ML estimates for possibly hypothetical materials:

When GaAs1−xPx (x = 0.75)/Ge (substrate: GaAs0.1875P0.8125(001)) is calculated with ML-HSE06 with spin–orbit coupling (remark: this method failed a lab check), the barrier height for electrons going from GaAs0.25P0.75 to Ge is -0.26 eV.
When AlAs1−xSbx (x = 0.9375)/Al0.4375Ga0.5625As0.0625Sb0.9375 (substrate: GaSb(001)) is calculated with ML-HSE06 with spin–orbit coupling (remark: this method failed a lab check), the barrier height for electrons going from AlAs0.0625Sb0.9375 to Al0.4375Ga0.5625As0.0625Sb0.9375 is -0.12 eV.
We ran ML-HSE06 with spin–orbit coupling on In0.1875Al0.125Ga0.6875As/Al0.6875Ga0.3125As0.75Sb0.25 (substrate: Ge(110)) (remark: this method failed a lab check) and found that its barrier height for electrons going from In0.1875Al0.125Ga0.6875As to Al0.6875Ga0.3125As0.75Sb0.25 is 0.11 eV.
When Al0.5625Ga0.4375Sb/In0.4375Al0.5625P0.4375Sb0.5625 on In0.75Al0.25As(001) is calculated with ML-HSE06 with spin–orbit coupling (remark: this method failed a lab check), the barrier height for electrons going from Al0.5625Ga0.4375Sb to In0.4375Al0.5625P0.4375Sb0.5625 is -0.09 eV.
When In0.3125Al0.6875As0.3125P0.6875/ZnSe (substrate: AlP(001)) is calculated with ML-HSE06 with spin–orbit coupling (remark: this method failed a lab check), the barrier height for electrons going from In0.3125Al0.6875As0.3125P0.6875 to ZnSe is 0.22 eV.
When GaAs1−xPx (x = 0.9375)/GaAs (substrate: GaP(001)) is calculated with ML-HSE06 with spin–orbit coupling (remark: this method failed a lab check), the barrier height for electrons going from GaAs0.0625P0.9375 to GaAs is -0.09 eV.
When Si1−xGex (x = 0.21875)/InxAl1−xP (x = 0.25) (substrate: GaP(001)) is calculated with ML-HSE06 with spin–orbit coupling (remark: this method failed a lab check), the barrier height for electrons going from Si0.78125Ge0.21875 to In0.25Al0.75P is 0.00 eV.
We ran ML-HSE06 with spin–orbit coupling on InxGa1−xP (x = 0.9375)/In0.3125Al0.5625Ga0.125P (substrate: InP(001)) (remark: this method failed a lab check) and found that its barrier height for electrons going from In0.9375Ga0.0625P to In0.3125Al0.5625Ga0.125P is 0.24 eV.
We ran ML-HSE06 with spin–orbit coupling on Si0.0625Ge0.9375/Al0.3125Ga0.6875As0.75Sb0.25 on GaAs(001) (remark: this method failed a lab check) and found that its barrier height for electrons going from Si0.0625Ge0.9375 to Al0.3125Ga0.6875As0.75Sb0.25 is 0.24 eV.
We ran ML-HSE06 with spin–orbit coupling on InxAl1−xP (x = 0.5625)/InxAl1−xAs (x = 0.875) (substrate: GaSb(001)) (remark: this method failed a lab check) and found that its barrier height for electrons going from In0.5625Al0.4375P to In0.875Al0.125As is -0.66 eV.
We ran ML-HSE06 with spin–orbit coupling on InxGa1−xAs (x = 0.9375)/InAs0.1875P0.625Sb0.1875 (substrate: In0.3125Ga0.6875As(001)) (remark: this method failed a lab check) and found that its barrier height for electrons going from In0.9375Ga0.0625As to InAs0.1875P0.625Sb0.1875 is 0.32 eV.
We ran ML-HSE06 with spin–orbit coupling on AlxGa1−xN (x = 0.25)/InxAl1−xN (x = 0.1875) (substrate: GaN(0001)) (remark: this method failed a lab check) and found that its barrier height for electrons going from Al0.25Ga0.75N to In0.1875Al0.8125N is 0.03 eV.